Crystal	Space group	Theory	700–1350 nm absorption cross section per volume of a sphere in water in the small-particle limit [μm²/μm³]
Ag<sub>2</sub>Tc<sub>2</sub>O<sub>7</sub>	Fd-3m, cubic	ML-DFT-r2SCAN	11.3
Sr<sub>2</sub>Ag<sub>3</sub>Al<sub>5</sub>	Ibam, orthorhombic	ML-DFT-r2SCAN	5.15
ScAu<sub>2</sub>Al	Cmcm, orthorhombic	ML-DFT-r2SCAN	5.06
Zr2Al11Cu14Ni3	P212121	ML-DFT-r2SCAN	4.61
YBaRuCu	F-43m	ML-DFT-r2SCAN	5.39
Ca<sub>5</sub>YbSnIr<sub>2</sub>	I4/mcm, tetragonal	ML-DFT-r2SCAN	6.78
Mn<sub>2</sub>Ni<sub>2</sub>Zn	R-3m, rhombohedral	ML-r2SCAN+rVV10	7.17
Pd4Cu5Si	P-1	ML-DFT-r2SCAN	4.53
Sr<sub>3</sub>Ca<sub>2</sub>La<sub>2</sub>Al<sub>2</sub>Ga<sub>4</sub>	R-3m, rhombohedral	ML-DFT-r2SCAN	5.17
Co<sub>6</sub>Ga<sub>2</sub>B	Fm-3m, cubic	ML-DFT-r2SCAN	4.25
Sr<sub>2</sub>Ni<sub>3</sub>Pt<sub>6</sub>	P-62m, hexagonal	ML-DFT-r2SCAN	4.44
NbTc<sub>2</sub>Sb	Pmmm, orthorhombic	ML-DFT-r2SCAN	2.64